# Learned estimates of DFT results for materials that may not exist (not simulated directly)

Within ML-DFT (r2SCAN), rhombohedral barium zincate in R-3m, #166 (300 K) is found to have an isotopically pure lattice thermal conductivity of 5.7 W/(m·K).

Within ML-DFT (r2SCAN), monoclinic tricalcium magnesium disilicate in C2/c, #15 (300 K) is found to have an isotopically pure lattice thermal conductivity of 1.82 W/(m·K).

orthorhombic Hg2IP in Pna21, #33 (temperature: 300) was studied in ML-r²SCAN+rVV10, where its average lattice thermal conductivity κL at 300 K without isotope scattering (Boltzmann transport equation, r2SCAN) equals 0.39 W/(m·K).

Within ML-DFT (r2SCAN), tetragonal Ba7Ga2O13Zr2 in I4/mmm, #139 (temperature: 300) is found to have an average lattice thermal conductivity κL at 300 K without isotope scattering (Boltzmann transport equation, r2SCAN) of 2.57 W/(m·K).

Within ML-DFT (r2SCAN), cubic K2Se3Sn2 in I213, #199 (temperature: 300) is found to have an average lattice thermal conductivity κL at 300 K without isotope scattering (Boltzmann transport equation, r2SCAN) of 0.40 W/(m·K).

tetragonal HgLi2O2 in P43212, #96 was studied in ML-DFT (r2SCAN), where its average lattice thermal conductivity κL at 300 K without isotope scattering (Boltzmann transport equation, r2SCAN) equals 4.4 W/(m·K).

Within ML-r²SCAN+rVV10, monoclinic Br6PaTl2 in P21/c, #14 (300 K) is found to have an isotopically pure lattice thermal conductivity of 0.33 W/(m·K).

Within ML-r²SCAN+rVV10, orthorhombic Ca12PdSiTe10 in Pbcn, #60 (300 K) is found to have an isotopically pure lattice thermal conductivity of 1.82 W/(m·K).